{"compound": "InSnSe3", "space_group": "P-31m", "system": "B substituting for Se", "method": "ML-HSE06", "remark": "further charges may be stable", "ε(+1/0) − Ev [eV]": 0.77}
{"compound": "CuScSe2", "space_group": "P-1", "system": "300 K", "method": "ML-r2SCAN", "κ_lat without phonon-isotope scattering [W/(m·K)]": 2.13}
{"compound": "NiSb2 (110) on top of SrZnO2 (001)", "method": "ML-r²SCAN+rVV10", "remark": "this method failed a lab check", "interface separation energy [J/m^2]": 0.96}
{"compound": "K4YSb3Se8", "space_group": "R-3m", "method": "ML-r2SCAN", "high-frequency dielectric constant": 8.3}
{"compound": "MoAl on top of ZrO2", "method": "ML-r2SCAN", "remark": "a learned potential made the glass; this method failed a lab check", "effective gate work function φm,eff [eV]": 3.77}
{"compound": "SrTiSi4N7", "space_group": "Pnma", "system": "neutral N vacancy, N-rich", "method": "ML-r2SCAN", "formation enthalpy [eV]": 4.16}
{"compound": "TaRh3 in contact with GaAs (001)", "method": "ML-r2SCAN", "energy per unit interface area [J/m^2]": 0.77}
{"compound": "K2Mn3Ge2As", "space_group": "Cmcm", "method": "ML-r2SCAN", "formation enthalpy [eV atom⁻¹]": -0.37}
{"compound": "monolayer h-BN on Pt3Sn(111)", "method": "ML-r²SCAN+rVV10", "unrelaxed work of separation W_sep [J/m^2]": 0.42}
{"compound": "In0.75Ga0.25As/In0.5625Al0.4375P on In0.25Al0.75As(001)", "method": "ML-HSE06+SOC", "remark": "this method failed a lab check", "hole barrier from In0.75Ga0.25As into In0.5625Al0.4375P [eV]": 0.80}
{"compound": "Cs3NiO3", "space_group": "P2_1/c", "method": "ML-HSE06", "predicted Eg [eV]": 2.88}
{"compound": "Sr3In", "space_group": "Fm-3m", "system": "interchange of one In atom and one Sr atom, charge: 0", "method": "ML-r2SCAN", "formation energy of a close antisite pair [eV]": 1.38}
{"compound": "non-crystalline Ga5Ge29Te66 (at.%)", "method": "ML-r²SCAN+D3", "remark": "a learned potential made the glass", "formation energy per atom [eV atom⁻¹]": 0.02}
{"compound": "Cu2O (110)/Al4C3 (0001) heterojunction", "method": "ML-r²SCAN+rVV10 with HSE06 band edges", "hole barrier from Cu2O into Al4C3 [eV]": -0.09}
{"compound": "NbPt2 in contact with CdSe (000-1)", "method": "ML-r2SCAN", "energy per unit interface area [J/m^2]": 1.20}
{"compound": "HfPdY2", "space_group": "Cmcm", "system": "(110) surface", "method": "ML-r2SCAN", "electron work function [eV]": 3.12}
{"compound": "K3Zn3B5Au2O13", "space_group": "P2_1/c", "method": "ML-HSE06", "predicted Eg [eV]": 3.88}
{"compound": "film of NiAl (110) on BN (0001) (layered boron nitride type)", "method": "ML-r²SCAN+rVV10 with HSE06 band edges", "n-type SBH [eV]": 3.66}
{"compound": "RbBa2AcF8", "space_group": "P-1", "method": "ML-r2SCAN", "shear modulus G [GPa]": 21.2}
{"compound": "CaIr on amorphous HfO2", "method": "ML-r2SCAN", "remark": "a learned potential made the glass; this method failed a lab check", "effective gate work function φm,eff [eV]": 3.36}
{"compound": "Zr5NbC4(001) surface", "space_group": "Cmcm", "method": "ML-r2SCAN", "surface formation energy [J/m^2]": 1.94}
{"compound": "crystalline W3Al on amorphous ZrO2", "method": "ML-r2SCAN", "remark": "a learned potential made the glass; this method failed a lab check", "effective gate work function φm,eff [eV]": 3.93}
{"compound": "amorphous Si72Mg16Sr12 oxide", "method": "ML-r2SCAN", "remark": "a learned potential made the glass", "predicted band gap including tail states [eV]": 4.42}
{"compound": "Ba8CoSb4Pt4Rh3", "space_group": "P4/nmm", "method": "ML-r2SCAN", "predicted Eg [eV]": 0.00}